According to ML-DFT (r2SCAN), the (0001) surface of rhombohedral AuAs<sub>2</sub>Te<sub>2</sub> (R-3m) has a r2SCAN-calculated adsorption energy E$_{ads}$ for OH of 0.94 eV.
According to ML-RPBE, the (110) surface of Er14Ni7IrRh5S15 (P4/mmm) has a DFT-RPBE CO adsorption energy of -1.76 eV.
According to ML-RPBE, the (210) Heusler PbPd$_2$Sc surface has a RPBE ΔE$_{ads}$(*S) of -1.85 eV.
According to an ML model of the study of adsorption in HSE06+D4 (starting from r2SCAN+rVV10's structures), the (110) Co$_5$Cu$_5$In$_4$PSb$_4$ surface (P-42m) has a ΔE$_{ads}$ of O (HSE06-D4) of 0.34 eV.